Crystal & Space group & System & Method & Result \\
\hline
Ag2Zn2SeS6 & C2/m & at 300 K & ML-r2SCAN & κ_lat without phonon-isotope scattering 1.33 W/m·K \\
BaSrSiO4 & P212121 & - & ML-r2SCAN & directionally averaged lattice thermal conductivity κl at 300 K for a monoisotopic composition (Peierls–Boltzmann equation, r2SCAN) 1.66 W/m·K \\
TaAl2Ga2Bi3Se5S8 & C2/m & at 300 K & ML-r2SCAN & κ_lat without phonon-isotope scattering 1.37 W/m·K \\
AgSr2InS4 & P-1 & - & ML-r2SCAN & directionally averaged lattice thermal conductivity κl at 300 K for a monoisotopic composition (Peierls–Boltzmann equation, r2SCAN) 0.74 W/m·K \\
Sr3AlHO4 & I4/mcm & at 300 K & ML-r2SCAN & κ_lat without phonon-isotope scattering 2.28 W/m·K \\
Hf6Si3Ge2Te3O19 & Pmm2 & at 300 K & ML-r2SCAN+rVV10 & κ_lat without phonon-isotope scattering 5.9 W/m·K \\
CaLa2Se4 & I-42d & - & ML-r2SCAN+rVV10 & directionally averaged lattice thermal conductivity κl at 300 K for a monoisotopic composition (Peierls–Boltzmann equation, r2SCAN) 1.51 W/m·K \\
SrCu2O3 & Cmmm & at 300 K & ML-r2SCAN & κ_lat without phonon-isotope scattering 8.3 W/m·K \\